A fitted model's guesses for materials that may not exist.

molybdenum tin sulfide (MoSnS3) in No. 62, Br_S center by ML-r2SCAN with HSE06 band edges (remark: further charges may be stable) → transition level ε(0/-) measured from the VBM 1.05 eV
ordered Mo0.25W0.75S2 in No. 11, I_S center by ML-DFT (r2SCAN) (remark: further charges may be stable) → transition level ε(0/-) measured from the VBM 1.37 eV
cadmium aluminum fluoride (CdAlF5) in No. 199, V_F center by ML-hybrid DFT (HSE06) (remark: further charges may be stable) → transition level ε(0/-) measured from the VBM 6.23 eV
indium sulfide (In2S3) in No. 44, Ti_S center by ML-hybrid DFT (HSE06) (remark: further charges may be stable) → transition level ε(0/-) measured from the VBM 1.66 eV
lanthanum aluminum oxide (La3AlO6) in No. 36, Fe_Al center by ML-hybrid DFT (HSE06) (remark: further charges may be stable) → transition level ε(0/-) measured from the VBM 3.72 eV
potassium indium arsenide (K3In2As3) in No. 129, In_i center by ML-hybrid DFT (HSE06) (remark: further charges may be stable) → transition level ε(0/-) measured from the VBM 1.15 eV
Cu3MnY3Ge2Se7S4 in No. 5, V_Cu center by ML-DD-RSH-CAM (remark: further charges may be stable) → transition level ε(0/-) measured from the VBM 0.15 eV
ZnCu2SiSeS3 in No. 7, V_Si center by ML-hybrid DFT (HSE06) (remark: further charges may be stable) → transition level ε(0/-) measured from the VBM 0.84 eV
calcium nickel oxide (CaNiO2) in No. 63, V_O center by ML-r2SCAN with HSE06 band edges (remark: further charges may be stable) → transition level ε(0/-) measured from the VBM 2.02 eV
ordered Zn0.75Mg0.25Se in No. 215, Zn_Se center by ML-hybrid DFT (HSE06) (remark: further charges may be stable) → transition level ε(0/-) measured from the VBM 2.47 eV
MgCu2GeTe4 in No. 121, vanadium incorporated on the germanium sublattice by ML-r2SCAN+rVV10 with HSE06 band edges (remark: further charges may be stable) → transition level ε(0/-) measured from the VBM 0.46 eV
Ag2VO2(PO4) in P-1, Ag vacancy by ML-r2SCAN with HSE06 band edges (remark: further charges may be stable) → transition level ε(0/-) measured from the VBM 0.89 eV